To the reader: each result here is what a machine-learned model estimates the named functional would give, not a calculation or measurement. Some random noise has been added.

The relaxed interfacial work of separation for the W(110)/orthorhombic perovskite-type CaZrO3(001) junction incorporating 3.3 O atoms per square nanometre (remark: this method failed a lab check: a work of adhesion's change between two substrates), according to estimated r2SCAN+rVV10, is about 2.2 J/m2.
In the case of the interface between In(101) and TaN-ended Ta2N(-12-11) (ε-Fe2N structure) containing Cl at 2/3 monolayer coverage (remark: this method has passed no lab check, and failed one on pairs that react), the impurity-modified work of separation from estimated r2SCAN+rVV10 is 0.53 J/m².
What does estimated r2SCAN give for the relaxed interfacial work of separation of the interface between TiN(001) and ζ-Fe2N-type V2C(110) containing 3.7e14 atoms/cm² of O (remark: not checked against measurements)? 1.34 J/m².
Estimated r2SCAN predicts the relaxed interfacial work of separation for the Ga(010)/molybdenum disilicide-type WSi2(101) interface after the addition of 6.2e14 F atoms per square centimetre (remark: not checked against measurements) to be 1.2 J/m2.
The relaxed film-substrate work of separation for Al2O3(0001) (corundum structure) coated with Rh(001), with a sheet density of 3.1e14 H atoms per cm² at the boundary (remark: this method failed a lab check: a work of adhesion's change between two substrates), according to estimated r2SCAN+rVV10, is 1.4 J/m2.
In the case of the Cd(0001)-on-B-ended CuAl2-type Ta2B(001) interface carrying Cl at a coverage of 0.85 ML (remark: this method has passed no lab check, and failed one on pairs that react), the relaxed work of separation (impurity left on the energetically preferred surface) from estimated r2SCAN+rVV10 is 0.7 J/m².
Within estimated r2SCAN, the interfacial work of separation (both surfaces relaxed, impurity retained by the one that binds it more strongly) for a layer of Cr(110) on a substrate of bixbyite-type Y2O3(110) with 11.4 atoms/nm² of C sandwiched between them (remark: not checked against measurements) comes to 1.23 J/m2.
If you need the relaxed film-substrate work of separation for Ba(110) bonded to VC(110) (rock salt structure) with 1.67 ML of O in between (remark: this method has passed no lab check, and failed one on pairs that react), estimated r2SCAN+rVV10 gives 2.2 J/m².
As for the Cu(111)-on-Mo2N(001) (anti-anatase structure) interface carrying H at 2.8 atoms per nm² (remark: not checked against measurements), the work of separation after relaxation with estimated r2SCAN comes out at 2.25 J/m2.
The relaxed work of separation (impurity left on the energetically preferred surface) obtained with estimated r2SCAN+rVV10 for an overlayer of Mo(110) on A-type sesquioxide-type La2O3(0001) with 6.5e14 atoms/cm² of N at the buried interface (remark: this method failed a lab check: a work of adhesion's change between two substrates) is 1.65 J/m2.
For the Tl(0001)/Ti-ended Ti2AlN(0001) (211 MAX structure) boundary decorated with S at 3.0 atoms per nm² (remark: this method has passed no lab check, and failed one on pairs that react), estimated r2SCAN+rVV10 gives the interfacial work of separation (both surfaces relaxed, impurity retained by the one that binds it more strongly) as about 1.4 J/m².
The estimated r2SCAN prediction for the work of separation (relaxed separated slabs minus the joined interface, per unit area, with the impurity on its preferred side) of a film of W(110) on Ta-ended tungsten carbide-type TaN(10-12) with Zr at 3.5 atoms per nm² at the interface (remark: not checked against measurements) is 4.55 J/m2.
This section concerns an interface holding F at a dose of 6.1e14 cm^-2 between Nb(110) and orthorhombic perovskite-type LaScO3(010) (remark: not checked against measurements), whose impurity-modified work of separation in estimated r2SCAN is 1.8 J/m2.
